Estimates, from a fitted model

ML-estimated E_g^dir [electron-volts]
ZnS3 = 2.91
CaCu3Si4O12 = 3.12
SrTbAgS3 = 2.83
Y3AgSiS7 = 2.88
K0.05Rb0.95Ag3Te2 = 0.92
SiIrSe = 1.49
KYbSe1.8S0.2 (R-3m) = 1.59
CsBaAsSe4 = 2.03
Al1.94Co0.06O3 = 5.24
Hg2.85Cd0.15Te2Cl2 = 2.75
Ba2YAsO6 = 5.76
Cs2WH6O10 = 4.84
TiV2O7 = 3.09
Ca3Pd3Ge8O22 = 2.92
Zn3SbN = 0.76
TaAg3Se4 = 2.59
Na4Al9Cu3As6O10 = 1.62
FeSn4P4 = 0.62
RbRhSiS4 = 2.22
H14ZnSe2N6Cl2O4 = 4.92
Ge2SeO = 1.71
Co3Ge6AsP6 = 0.76
CsSr4SmGe2S10 = 3.35
ZnAl0.29Ga1.71O4 = 5.23